C10H14Br4CoN4 (space group C2/c, no. 15), Br_N–N_Br double antisite, charge: 0
functional: ML-r²SCAN+rVV10
energy cost of swapping two nearby atoms: 5.29 eV

V10Ga6C (space group P4/m), V and Ga on each other's sites, charge: 0
functional: ML-r2SCAN
energy cost of swapping two nearby atoms: 1.61 eV

V2Al (space group P4_2/mnm, no. 136), single Al ↔ V site swap, charge: 0
functional: ML-r2SCAN
energy cost of swapping two nearby atoms: 0.96 eV

Ba3Ti2O7 (space group Ccce, no. 68), Ti_Ba–Ba_Ti double antisite, charge: 0
functional: ML-r2SCAN
energy cost of swapping two nearby atoms: 4.88 eV

SiIrPd (space group P1, no. 1), Ir_Si–Si_Ir double antisite, charge: 0
functional: ML-r2SCAN
energy cost of swapping two nearby atoms: 2.49 eV

La3Ta6Ti3Al3Si5 (space group P4/nmm, no. 129), Al_Ta–Ta_Al double antisite, charge: 0
functional: ML-r2SCAN
energy cost of swapping two nearby atoms: 0.81 eV

CaGd2O4 (space group Pnma), Ca and Gd on each other's sites, charge: 0
functional: ML-r2SCAN
energy cost of swapping two nearby atoms: 0.58 eV

InSb3Se6 (space group R-3m, no. 166), In_Sb–Sb_In double antisite, charge: 0
functional: ML-r²SCAN+rVV10
energy cost of swapping two nearby atoms: 0.11 eV

ordered Mo0.75W0.25 (space group Immm, no. 71), Mo_W–W_Mo double antisite, charge: 0
functional: ML-r2SCAN
energy cost of swapping two nearby atoms: -0.01 eV

TiTaPt6 (space group P4/mmm), Pt and Ti on each other's sites, charge: 0
functional: ML-r2SCAN
energy cost of swapping two nearby atoms: 1.10 eV

FeW (space group P4/mbm, no. 127), W_Fe–Fe_W double antisite, charge: 0
functional: ML-r2SCAN
energy cost of swapping two nearby atoms: 0.73 eV

LaSGe (space group I41md), S and Ge on each other's sites, charge: 0
functional: ML-r2SCAN
energy cost of swapping two nearby atoms: 1.54 eV

VFeRh4 (space group I-4m2), Fe and Rh on each other's sites, charge: 0
functional: ML-r2SCAN
energy cost of swapping two nearby atoms: -0.03 eV

Ni2GeAs (space group P-6m2, no. 187), As_Ni–Ni_As double antisite, charge: 0
functional: ML-r2SCAN
energy cost of swapping two nearby atoms: 2.83 eV

BaNaNbO6 (space group P-31c, no. 163), Na_Nb–Nb_Na double antisite, charge: 0
functional: ML-r2SCAN
energy cost of swapping two nearby atoms: 2.03 eV

CuMoO2 (space group Pna21), Cu and Mo on each other's sites, charge: 0
functional: ML-r2SCAN
energy cost of swapping two nearby atoms: 1.92 eV